# Properties predicted by machine learning for possibly hypothetical materials

1. InP/In0.1875Ga0.8125P on MgS0.5Te0.5(110): ML-HSE06+SOC (remark: this method failed a lab check) electron barrier from InP into In0.1875Ga0.8125P 0.0 eV